Compound & Space group & Case & Method & Remark & Result \\
\hline
Cu2In2Se3S & C2 & vanadium incorporated on the In sublattice, at the chemical potential limit most favorable to the defect & ML-r²SCAN with HSE06 band edges & further charges may be stable & formation energy with Fermi level in mid gap 0.85 eV \\
Mg2Cd3TeS4 & I-4m2 & Eu incorporated on the Mg sublattice, at the chemical potential limit most favorable to the defect & ML-r²SCAN+rVV10 with HSE06 band edges & further charges may be stable & formation energy with Fermi level in mid gap 0.88 eV \\
Ca4MnO6 & R-3c & Mn self-interstitial, at the chemical potential limit most favorable to the defect & ML-r²SCAN with HSE06 band edges & further charges may be stable & formation energy with Fermi level in mid gap 3.23 eV \\
CsScTe2 & R-3m & antisite Sc on the Cs sublattice, at the chemical potential limit most favorable to the defect & ML-r²SCAN with HSE06 band edges & further charges may be stable & formation energy with Fermi level in mid gap 1.26 eV \\
Na8TaNb6PO24 & R3 & W on Ta's site & an ML model of the study of a defect (r²SCAN, against HSE06's band edges, with one trapped carrier's self-interaction removed) & further charges may be stable & defect's formation energy in mid-gap, under the growth that favours it -1.05 eV \\
Ca2SnGeSe4 & R-3m & F interstitial & an ML model of the study of a defect (r²SCAN, against HSE06's band edges) & further charges may be stable & defect's formation energy in mid-gap, under the growth that favours it 0.58 eV \\
Sc3GaO6 & Ia-3 & interstitial H & an ML model of the study of a defect (r²SCAN, against HSE06's band edges) & further charges may be stable & defect's formation energy in mid-gap, under the growth that favours it 0.33 eV \\
CaZnOS & P63mc & N incorporated on the S sublattice & an ML model of the study of a defect (r²SCAN, against HSE06's band edges) & further charges may be stable & defect's formation energy in mid-gap, under the growth that favours it 2.10 eV \\
Mg3Te2S & Cc & antisite Te on the S sublattice, at the chemical potential limit most favorable to the defect & ML-r²SCAN with HSE06 band edges & further charges may be stable & formation energy with Fermi level in mid gap -0.04 eV \\
YPSe3 & P-1 & Se on Y's site, in the growth that favours it most & ML-r²SCAN+rVV10 with HSE06 band edges & further charges may be stable & formation energy with Fermi level in mid gap 1.20 eV \\
In3Sn2Ge3P6 & I-43m & interstitial S & an ML model of the study of a defect (r²SCAN, against HSE06's band edges) & further charges may be stable & defect's formation energy in mid-gap, under the growth that favours it 1.58 eV \\
Al2Ge2O7 & C2/c & Dy incorporated on the Al sublattice, at the chemical potential limit most favorable to the defect & ML-r²SCAN with HSE06 band edges & further charges may be stable & formation energy with Fermi level in mid gap 1.83 eV \\
SiSe2 & P21/c & As incorporated on the Se sublattice, at the chemical potential limit most favorable to the defect & ML-r²SCAN+rVV10 with HSE06 band edges & further charges may be stable & formation energy with Fermi level in mid gap 0.98 eV \\
Zn3Hg6Te6Se2S & P-1 & interstitial Ag, in the growth that favours it most & ML-r²SCAN+rVV10 with HSE06 band edges & further charges may be stable & formation energy with Fermi level in mid gap 0.38 eV \\
Ca2SnS4 & Pnma & Sn on S's site, in the growth that favours it most & ML-r²SCAN with HSE06 band edges & further charges may be stable & formation energy with Fermi level in mid gap 3.00 eV \\
BaZn2SnO5 & P3221 & N incorporated on the O sublattice, at the chemical potential limit most favorable to the defect & ML-r²SCAN with HSE06 band edges & further charges may be stable & formation energy with Fermi level in mid gap 2.76 eV \\